Rough figures, taken from calculations and perturbed at random.

The approximate HSE06 hybrid DFT data give the complex binding energy for (Ca_Hf–Sr_Hf)′′′′ formed from Ca_Hf′′ + Sr_Hf′′ (> 0 is attractive) for the Ca_Hf–Sr_Hf pair in monoclinic hafnium oxide (P2₁/c, #14) as -0.7 eV.
What does approximate PBE0 give for the complex binding energy for (Ca_Al–Zn_Al)′′ formed from Ca_Al′ + Zn_Al′ (> 0 is attractive) of Ca on Al's site next to Zn on Al's site in α-Al2O3 (R-3c)? about -0.76 eV.
The peak energy of the highest guest-atom jump for vacancy-mediated Al diffusion on the Ag sublattice in silver (Ag) (Fm3̄m, #225, fcc), according to approximate r2SCAN meta-GGA, is about 0.47 eV.
Property: lowest calculated energy vs. the NN pair (charge -2, separation 4.56 Å); system: the F_O–v_La pair in rhombohedral lanthanum aluminate; approximate r2SCAN meta-GGA value: about 0.3 eV.
Property: grain boundary segregation free energy; system: the Au(C) alloy at 500 K; approximate r2SCAN meta-GGA value: about -0.23 eV.
Checked the approximate r²SCAN+rVV10 with HSE06 band edges Ec(ZrSeS) - Ec(WSSe) for a ZrSeS/WSSe heterobilayer and got about -2.14 eV.
Note that the approximate r²SCAN (Ansatz, relaxing) average segregation energy per defect for a Σ13(134) molybdenum grain boundary containing a monovacancy at the spacious site is about -2.47 eV.
The approximate r2SCAN meta-GGA prediction for the unrelaxed W_sep of the a-HfSiO₄/aluminum interface (remark: a learned potential made the glass) is 0.93 J/m^2.
For a system consisting of the F_O–F_O pair in bixbyite scandium oxide, the approximate HSE06 hybrid DFT metastable E_CBM - E(2+/+) is 0.73 eV.
The approximate HSE06 hybrid DFT result for the complex binding energy for neutral defects (> 0 is attractive) of the P_Si–Sb_Si pair in diamond cubic silicon is about 0.0 eV.
For N on O's site next to N on O's site in rutile GeO2 (P42/mnm) (remark: the host may rearrange around N_O–N_O(+4)), the approximate PBE0 E(4+/3+) - E_VBM is about 0.78 eV.
The approximate r²SCAN (VASP, relaxed, spin orbit: False) E_seg (bulk → site) for a-Ti₀.₅₀Si₀.₅₀/Si contact sample #27 with Si-site Sb in the film (site #10, neighbors 7 × Ti, 1 × Si) is about -0.35 eV.
For In₀.₅Ga₀.₅As/In₀.₆₈₇₅Ga₀.₃₁₂₅P, pseudomorphic on InP(001), we find the approximate HSE06 + spin-orbit coupling Ev(In₀.₅Ga₀.₅As) - Ev(In₀.₆₈₇₅Ga₀.₃₁₂₅P) to be 0.17 eV.
What does approximate HSE06 hybrid DFT give for the complex binding energy for neutral defects (> 0 is attractive) of the B_Si–v_O pair in hafnium silicate (HfSiO₄) (I4₁/amd, #141)? 3.68 eV.
Note on Ge on Si's site next to interstitial Cu in alpha-quartz SiO2 (P3221): complex binding energy for neutral defects (> 0 is attractive) with approximate HSE06 hybrid DFT is about 0.37 eV.
According to approximate r2SCAN meta-GGA, the vacancy formation energy for vacancy-mediated Au diffusion on the Ni sublattice in nickel (Ni) (Fm3̄m, #225, fcc) equals about 1.8 eV.
The value we adopt for the approximate HSE06 + spin-orbit coupling Ec(Mg₀.₃₁₂₅Zn₀.₆₈₇₅O) - Ec(ZnO) of zinc oxide/Mg₀.₃₁₂₅Zn₀.₆₈₇₅O, pseudomorphic on ZnO(0001) is about 0.55 eV.
The entry for Liᵢ diffusion in silicon (Si) (Fd3̄m, #227, diamond-cubic, +1 charge state) records the approximate HSE06 hybrid DFT energy barrier for three-dimensional migration as about 1.2 eV.
